Output of a DFT surrogate for known or invented materials (not calculations)

[ML-r2SCAN] La2SiO5 in Cmcm: electronic part of the relative permittivity at the r²SCAN level = 3.5
[ML-r2SCAN+rVV10] C14H14CuN4O6 in P-1: G = 8 GPa
[ML-r2SCAN+rVV10] AgYBaS3 in C2/m: E_form = -1.9 eV per atom
[ML-r2SCAN+U] MnSeO3 in P21/c, at 300 kelvin: phonon thermal conductivity of the isotopically pure crystal = 1.3 W m-1 K-1
[ML-r2SCAN] CuHf2Ge4 in Cmcm: electron-phonon resistivity at 300 K = 27 μΩ-cm
[ML-r2SCAN] crystalline Ta3HfN4 on amorphous HfO2 with 4.5 O/nm² between them (remark: a learned potential made the glass): unrelaxed interfacial separation energy per unit area = 4.9 J m⁻²
[ML-r2SCAN+rVV10] ordered Cs0.25Rb0.5K0.25Br in P2/m: effective mass of a hole (m*_h) = 3 m_0
[ML-HSE06] SrB4Se7 in Pmn21: optical dielectric constant = 6.6
[ML-r2SCAN] C6H7NO2 in Fm-3m: average linear thermal expansion coefficient at 300 K = 22 ×10⁻⁶ K⁻¹
[ML-HSE06] GaAgGeO4 in Imma: predicted bandgap energy = 2.3 eV
[ML-r2SCAN] Bi2W3O10(GeO3)2 in C2/c: G = 47 GPa
[ML-r2SCAN with HSE06's shift] amorphous Ga63Se19Ge18 (remark: a learned potential made the glass; this method failed a lab check): predicted E_Tauc = 0.7 eV
[ML-r2SCAN] ordered ScGa0.8In0.2 in P4/m, (121) surface plane: WF = 4.0 eV
[ML-r2SCAN] ZnGeO4 in Cmmm, (111) surface plane: CO adsorption energy (r2SCAN) = -1.2 eV
[ML-r2SCAN] amorphous Hf91Zn9 oxide (remark: a learned potential made the glass): static dielectric constant ε_0 = 19
[ML-HSE06] Mn2Tl3F7 in I4/mmm: optical dielectric constant = 3.1
[ML-r2SCAN+rVV10] monolayer α-In2Se3 (tetrahedral In down) on Co(10-10): unrelaxed separation energy per unit area = 3.0 J m⁻²
[ML-HSE06] AlBePTe in R3m, native P interstitial (remark: further charges may be stable): charge-state transition level (+/0) referenced to the VBM = 0.7 eV
[ML-r2SCAN with HSE06 band edges] TiCu/diamond(110) (remark: this method failed a lab check): n-type Schottky barrier = 4.3 eV
[ML-r2SCAN with HSE06 band edges] Zr5Ge3/c-BN(001) (remark: this method failed a lab check): n-type Schottky barrier = 3.2 eV
[ML-r2SCAN] amorphous Hf40Ge30Si21In9 oxide (remark: a learned potential made the glass): static dielectric constant ε_0 = 11
[ML-r2SCAN] Zn4Sc10Hf5N6 in Pnma: electron-phonon resistivity at 300 K = 91 μΩ-cm
[ML-r2SCAN] ordered In0.5Al0.5As0.5P0.5 in R3m, (11-20) surface plane: energy of hydrogen adsorption with the regularized-restored SCAN (r²SCAN) functional = 0.4 eV
[ML-HSE06] TaTiLaO6 in P312 (remark: without LO-TO splitting): maximum zone-center phonon frequency (no LO-TO splitting) = 757 1/cm